ML estimates for materials that may not exist.

At the ML-r²SCAN level, Cu3AgSn8 (R-3) shows a reflectivity (450 nm) of 78.6 %. At the ML-r2SCAN+rVV10 level, amorphous Sb18Ga7Se57Te18 (remark: a learned potential made the glass) shows a bond length (mean) of 2.593 Å.